# Machine-learning estimates (not first-principles results)

compound; method; remark; result
Hg₀.₁₂₅Zn₀.₅Mg₀.₃₇₅S₀.₃₇₅Se₀.₆₂₅/ZnMgSe (Zn fraction 0.1875), pseudomorphic on GaAs(001); ML-HSE06 + spin-orbit coupling; this method failed a lab check; Ec(Zn₀.₁₈₇₅Mg₀.₈₁₂₅Se) - Ec(Hg₀.₁₂₅Zn₀.₅Mg₀.₃₇₅S₀.₃₇₅Se₀.₆₂₅) 0.51 eV
GaAsSb (Sb fraction 0.625)/AlAsSb (Sb fraction 0.75), pseudomorphic on GaSb(001); ML-HSE06 + spin-orbit coupling; this method failed a lab check; Ec(AlAs₀.₂₅Sb₀.₇₅) - Ec(GaAs₀.₃₇₅Sb₀.₆₂₅) 0.67 eV
CdSeTe (Te fraction 0.625)/MgTe, pseudomorphic on CdTe(001); ML-HSE06 + spin-orbit coupling; this method failed a lab check; Ec(MgTe) - Ec(CdSe₀.₃₇₅Te₀.₆₂₅) 1.36 eV
In0.4375Al0.5625As/ZnSe0.75Te0.25 on Zn0.75Cd0.25Se(001); ML-HSE06 + spin-orbit coupling; this method failed a lab check; Ec(ZnSe₀.₇₅Te₀.₂₅) - Ec(In₀.₄₃₇₅Al₀.₅₆₂₅As) -0.02 eV
AlGaP (Al fraction 0.3125)/AlGaAs (Al fraction 0.5625), pseudomorphic on In₀.₁₈₇₅Al₀.₈₁₂₅P(110); ML-HSE06 + spin-orbit coupling; this method failed a lab check; Ec(Al₀.₅₆₂₅Ga₀.₄₃₇₅As) - Ec(Al₀.₃₁₂₅Ga₀.₆₈₇₅P) -0.06 eV
AlSb/InGaP (In fraction 0.1875), pseudomorphic on GaAs₀.₅P₀.₅(110); ML-HSE06 + spin-orbit coupling; this method failed a lab check; Ec(In₀.₁₈₇₅Ga₀.₈₁₂₅P) - Ec(AlSb) 0.74 eV
Zn₀.₆₂₅Mg₀.₃₇₅Se₀.₆₈₇₅Te₀.₃₁₂₅/In₀.₄₃₇₅Al₀.₁₈₇₅Ga₀.₃₇₅As, pseudomorphic on InP(001); ML-HSE06 + spin-orbit coupling; this method failed a lab check; Ec(In₀.₄₃₇₅Al₀.₁₈₇₅Ga₀.₃₇₅As) - Ec(Zn₀.₆₂₅Mg₀.₃₇₅Se₀.₆₈₇₅Te₀.₃₁₂₅) -0.60 eV
InGaSb (In fraction 0.625)/Ge, pseudomorphic on GaAs(001); ML-HSE06 + spin-orbit coupling; this method failed a lab check; Ec(Ge) - Ec(In₀.₆₂₅Ga₀.₃₇₅Sb) 0.21 eV